Estimates for ideal, clean interfaces

surrogate r2SCAN+rVV10 run on PaAs (100) (Fm-3m) on ZnSe (110) (F-43m) (remark: this method failed a lab check: work of separation) finished: work of separation = 0.86 J/m²
surrogate r2SCAN+rVV10 run on I4/mcm Mo5Si3(100) on Pm-3m LaPb3(100) finished: work of separation = 2.51 J/m²